Surrogate-model predictions for real and hypothetical materials

1. amorphous Fe40B40Co20: ML-r2SCAN (remark: a learned potential made the glass) gravimetric density 7.2 g cm⁻³
2. Ta-P-Ni glass (6 at.% P and 2 at.% Ni, balance Ta): ML-r2SCAN (remark: a learned potential made the glass) gravimetric density 15.6 g cm⁻³
3. amorphous hafnium aluminum lanthanum oxide (Hf$_{0.52}$Al$_{0.25}$La$_{0.23}$O$_{1.76}$): ML-r2SCAN+rVV10 (remark: a learned potential made the glass) gravimetric density 7.4 g cm⁻³
4. amorphous (Ti$_{0.74}$Zr$_{0.26}$)O$_2$: ML-r2SCAN+rVV10 (remark: a learned potential made the glass) gravimetric density 4.4 g cm⁻³
5. amorphous Sb-Ge (13 at.% Ge, balance Sb): ML-r2SCAN+rVV10 (remark: a learned potential made the glass) gravimetric density 6.0 g cm⁻³
6. amorphous H60Co24Ti16 oxide: ML-r2SCAN+rVV10 (remark: a learned potential made the glass) gravimetric density 3.9 g cm⁻³
7. amorphous Te-P-Ge (39 at.% P and 10 at.% Ge, balance Te): ML-r2SCAN+rVV10 (remark: a learned potential made the glass) gravimetric density 4.8 g cm⁻³
8. amorphous Ni71Si25W4: ML-r2SCAN (remark: a learned potential made the glass) gravimetric density 8.4 g cm⁻³
9. amorphous Ta$_{27.9}$Bi$_{4.2}$Si$_{2.8}$O$_{32.6}$N$_{32.6}$: ML-r2SCAN+rVV10 (remark: a learned potential made the glass) gravimetric density 8.5 g cm⁻³
10. amorphous Hf$_{30.3}$Zn$_{6.6}$O$_{54.9}$N$_{8.2}$: ML-r2SCAN+rVV10 (remark: a learned potential made the glass) gravimetric density 9.2 g cm⁻³
11. amorphous silicon potassium phosphorus oxide (Si$_{0.5}$K$_{0.34}$P$_{0.16}$O$_{1.57}$): ML-r2SCAN+rVV10 (remark: a learned potential made the glass) gravimetric density 2.3 g cm⁻³
12. Ni-Si-Mg glass (14 at.% Si and 9 at.% Mg, balance Ni): ML-r2SCAN (remark: a learned potential made the glass) gravimetric density 7.6 g cm⁻³
13. amorphous Si75Zn12Sb9Zr4 oxide: ML-r2SCAN+rVV10 (remark: a learned potential made the glass) gravimetric density 2.9 g cm⁻³
14. amorphous silicon zinc boron oxide (Si$_{0.74}$Zn$_{0.15}$B$_{0.11}$O$_{1.795}$): ML-r2SCAN+rVV10 (remark: a learned potential made the glass) gravimetric density 2.5 g cm⁻³
15. amorphous Ir65Fe35: ML-r2SCAN (remark: a learned potential made the glass) gravimetric density 14.9 g cm⁻³
16. amorphous Sn-Ge-Zn-O (cation ratio Sn:Ge:Zn = 77:14:9): ML-r2SCAN+rVV10 (remark: a learned potential made the glass) gravimetric density 6.2 g cm⁻³
17. amorphous Te-Ta-As-Se (26 at.% Ta, 23 at.% As and 21 at.% Se, balance Te): ML-r2SCAN+rVV10 (remark: a learned potential made the glass) gravimetric density 7.0 g cm⁻³
18. amorphous bismuth silicon lanthanum magnesium oxide (Bi$_{0.47}$Si$_{0.18}$La$_{0.18}$Mg$_{0.17}$O$_{1.505}$): ML-r2SCAN+rVV10 (remark: a learned potential made the glass) gravimetric density 6.6 g cm⁻³
19. amorphous Zr$_{20.7}$P$_{12.2}$O$_{57.7}$N$_{9.4}$: ML-r2SCAN+rVV10 (remark: a learned potential made the glass) gravimetric density 4.4 g cm⁻³
20. amorphous Te-As-Ge (31 at.% As and 19 at.% Ge, balance Te): ML-r2SCAN+rVV10 (remark: a learned potential made the glass) gravimetric density 5.2 g cm⁻³
21. amorphous S-Si-As-In (13 at.% Si, 8 at.% As and 6 at.% In, balance S): ML-r2SCAN+rVV10 (remark: a learned potential made the glass) gravimetric density 2.5 g cm⁻³
22. Fe-Ni-Co-Nb glass (28 at.% Ni, 16 at.% Co and 7 at.% Nb, balance Fe): ML-r2SCAN (remark: a learned potential made the glass) gravimetric density 8.3 g cm⁻³
23. amorphous In-Ge-Si-O (cation ratio In:Ge:Si = 86:8:6): ML-r2SCAN+rVV10 (remark: a learned potential made the glass) gravimetric density 6.5 g cm⁻³
24. amorphous Ti52Ta30Si18 oxide: ML-r2SCAN+rVV10 (remark: a learned potential made the glass) gravimetric density 4.9 g cm⁻³
25. amorphous Al$_{21.3}$Si$_{19.7}$O$_{34.2}$N$_{24.8}$: ML-r2SCAN+rVV10 (remark: a learned potential made the glass) gravimetric density 3.0 g cm⁻³
26. amorphous (Hf$_{0.56}$Si$_{0.26}$Ge$_{0.18}$)O$_2$: ML-r2SCAN+rVV10 (remark: a learned potential made the glass) gravimetric density 6.4 g cm⁻³
27. amorphous Si80Ni14Nb6 oxide: ML-r2SCAN+rVV10 (remark: a learned potential made the glass) gravimetric density 2.6 g cm⁻³
28. amorphous Ge37Si20Se43: ML-r2SCAN+rVV10 (remark: a learned potential made the glass) gravimetric density 4.2 g cm⁻³
29. amorphous S-Se-Te-Ge (17 at.% Se, 4 at.% Te and 3 at.% Ge, balance S): ML-r2SCAN+rVV10 (remark: a learned potential made the glass) gravimetric density 2.6 g cm⁻³
30. amorphous Si$_{32.4}$Ca$_{2.4}$O$_{61.3}$N$_{3.9}$: ML-r2SCAN+rVV10 (remark: a learned potential made the glass) gravimetric density 2.3 g cm⁻³
31. amorphous Zr60Ni40: ML-r2SCAN (remark: a learned potential made the glass) gravimetric density 7.3 g cm⁻³
32. Co-B-V glass (21 at.% B and 4 at.% V, balance Co): ML-r2SCAN (remark: a learned potential made the glass) gravimetric density 8.3 g cm⁻³